Surrogate-model predictions

I4/mmm TiGa3(112) on Fm-3m Rh(110); ML-r²SCAN+rVV10; separation work: 4.4 J/m^2
MgB₂ (101̄0)/TlInTe₂ (110) stack; ML-r²SCAN+rVV10 (remark: this method failed a lab check: work of separation); separation work: 1.5 J/m^2
PbS (100)/OsP₂ (101) stack; ML-r²SCAN+rVV10; separation work: 1.32 J/m^2
Cu₃Al (021)/NbAs (101) stack; ML-r²SCAN+rVV10; separation work: 2.37 J/m^2
Sr(001) on ZrO2(110) (polar orthorhombic hafnia structure); ML-r²SCAN+rVV10 (remark: this method failed a lab check: a work of adhesion's change between two substrates); ideal work of separation (W_sep): 1.21 J/m^2
Pm-3m BaMoO3(111) on I41/amd Sn(100); ML-r²SCAN+rVV10; separation work: 2.2 J/m^2
P-6m2 TaN(10-10) on P6/mmm NbB2(11-20); ML-r²SCAN+rVV10; separation work: 2.25 J/m^2
Os(0001) on LiAlO2(100) (γ-LiAlO2 structure); ML-r²SCAN+rVV10 (remark: this method failed a lab check: a work of adhesion's change between two substrates); ideal work of separation (W_sep): 0.69 J/m^2
zinc-blende BN (111)B/rhombohedral Ga₂O₃ (0001) stack; ML-r²SCAN+rVV10; separation work: 3.62 J/m^2
TbZn (110)/KAgO (101) stack; ML-r²SCAN+rVV10 (remark: this method failed a lab check: work of separation); separation work: 1.19 J/m^2
P6/mmm FeSn(0001) on Fm-3m Co2MnSi(111); ML-r²SCAN+rVV10; separation work: 4.23 J/m^2
P63mc AlN(0001)A on Cmcm KCuO2(110); ML-r²SCAN+rVV10; separation work: 1.47 J/m^2